Machine-learning estimates, not calculations

| formula | theory | remark | result |
|---|---|---|---|
| GaN(101̄0) (wurtzite type) covered by Rh(111) | estimated r2SCAN+rVV10 | this method failed its lab check | interface separation energy 2.52 J m-2 |
| LuS(100) with an YSb(100) overlayer | estimated r2SCAN+rVV10 | - | work of separation per unit area 0.78 J m-2 |
| Ti₉Se₂(010) with an In(101) overlayer | estimated r2SCAN+rVV10 | - | work of separation per unit area 1.65 J m-2 |
| P4/mmm FeNi(001) on P42/mnm IrO2(110) | estimated r2SCAN+rVV10 | - | work of separation per unit area 4.29 J m-2 |